Surrogate-model predictions

## hafnon, HfSiO4, Ga_Hf substitutional defect paired with the Mg_Si substitutional defect at nearest-neighbour distance
surrogate HSE06 results
remark: shallow levels aren't counted
transition level above valence band (0/-1): 1.13 eV

## ferroelectric orthorhombic HfO2, In_Hf substitutional defect and the Y_Hf substitutional defect on neighbouring sites
ML-estimated HSE06 results
remark: shallow levels aren't counted
ε(+2/+1) above the valence band maximum: 0.35 eV

## CaF2 (Fm-3m), interstitial Sb [-1], fluorite-type
ML-predicted r2SCAN results
hopping barrier for long-range diffusion: 0.76 eV

## β-Ga2O3, Mo_Ga-Cu_i pair
ML-estimated HSE06 results
remark: shallow levels aren't counted
+3/+2 transition level relative to the CBM (downward): 2.57 eV